Estimated by a model fitted to DFT

| Crystal | System | Theory | Reaction energy gain for Fe_Al(0) + C_i(+2) → Fe_Al–C_i(+2) [eV] |
|---|---|---|---|
| wurtzite AlN | Fe on Al's site next to interstitial C | ML-predicted HSE06 | 0.49 |